Estimates for ideal, clean interfaces

[ML-predicted r²SCAN+rVV10] MAX-phase Ti2AlN (0001)/hexagonal HfB2 (10-11) junction: interfacial work of separation = 4.38 J/m^2
[ML-predicted r²SCAN+rVV10] F-43m YNiSb(110) on Fm-3m PbSe(100): interfacial work of separation = 1.26 J/m^2
[ML-predicted r²SCAN+rVV10] rhombohedral CaSnF6 (01-12)/tetragonal GeO2 (110) junction: interfacial work of separation = 0.68 J/m^2
[ML-predicted r²SCAN+rVV10] cubic CuI (110)/orthorhombic Sc2S3 (001) junction: interfacial work of separation = 0.45 J/m^2
[ML-predicted r²SCAN+rVV10] β-Mo2N (001)/tetragonal SnO (001) junction (remark: this method failed a lab check: work of separation): interfacial work of separation = 1.13 J/m^2
[ML-predicted r²SCAN+rVV10] antiperovskite Ti3InN (110)/hexagonal Hf (0001) junction: interfacial work of separation = 3.8 J/m^2
[ML-predicted r²SCAN+rVV10] Ga(010) on Ta2B(101) (CuAl2 structure) (remark: this method has passed no lab check, and failed one on pairs that react): interfacial work of separation = 3.77 J/m^2
[ML-predicted r²SCAN+rVV10] α-Ti3AlC2 (0001)/CsCl-type YbIn (111) junction: interfacial work of separation = 2.97 J/m^2
[ML-predicted r²SCAN+rVV10] pyrite-type PdSb2 (100)/cubic ScSb (100) junction: interfacial work of separation = 0.8 J/m^2
[ML-predicted r²SCAN+rVV10] Pnma TiSi(001) on P-3m1 PtSe2(0001): interfacial work of separation = 1.16 J/m^2
[ML-predicted r²SCAN+rVV10] orthorhombic AgCuS (110)/tetragonal BaMoO4 (001) junction: interfacial work of separation = 0.49 J/m^2
[ML-predicted r²SCAN+rVV10] cubic ScPt (111)/orthorhombic HfTe5 (010) junction: interfacial work of separation = 1.54 J/m^2
[ML-predicted r²SCAN+rVV10] I4/mmm Pt2Si(100) on Im-3m Nb(100): interfacial work of separation = 4.2 J/m^2
[ML-predicted r²SCAN+rVV10] Ti(0001) on TiSi2(010) (C54 structure) (remark: this method has passed no lab check, and failed one on pairs that react): interfacial work of separation = 4.17 J/m^2
[ML-predicted r²SCAN+rVV10] R-3m Bi(0001) on Pnma YF3(101) (remark: this method failed a lab check: work of separation): interfacial work of separation = 0.28 J/m^2
[ML-predicted r²SCAN+rVV10] Immm CsO(011) on R-3m B6As(01-12): interfacial work of separation = 0.33 J/m^2
[ML-predicted r²SCAN+rVV10] Na (110) coating on PtSi (210) (remark: this method has passed no lab check, and failed one on pairs that react): interfacial work of separation = 1.66 J/m^2
[ML-predicted r²SCAN+rVV10] Cu (111) coating on Ta2Si (101) (remark: this method has passed no lab check, and failed one on pairs that react): interfacial work of separation = 3.47 J/m^2
[ML-predicted r²SCAN+rVV10] chalcopyrite MgGeP2 (001)/tetragonal PrSF (001) junction: interfacial work of separation = 0.9 J/m^2
[ML-predicted r²SCAN+rVV10] hexagonal Sr (10-10)/hexagonal Li3P (10-10) junction (remark: this method failed a lab check: work of separation): interfacial work of separation = 0.61 J/m^2
[ML-predicted r²SCAN+rVV10] P63mc InN(10-10) on P3121 BaZnO2(10-10): interfacial work of separation = 1.7 J/m^2
[ML-predicted r²SCAN+rVV10] trigonal ZrTe2 (0001)/tetragonal Hf2Ge (112) junction: interfacial work of separation = 1.53 J/m^2
[ML-predicted r²SCAN+rVV10] fcc Rh (110)/cubic YPt3 (110) junction: interfacial work of separation = 4.17 J/m^2
[ML-predicted r²SCAN+rVV10] Fm-3m La(110) on Pm-3n W(100): interfacial work of separation = 3.69 J/m^2